Surrogate-model predictions:

Crystal; Space group; Functional; Enthalpy of formation [eV/atom]
Ir3As; Pmm2, orthorhombic; ML-r²SCAN+rVV10; 0.01
In2AlF9; P321, trigonal; ML-r2SCAN meta-GGA; -3.15
Ca3Mg3In8Cu4Au4; Cm, monoclinic; ML-r2SCAN meta-GGA; -0.40
CdMnSnO4; P4122, tetragonal; ML-HSE06 hybrid DFT; -1.63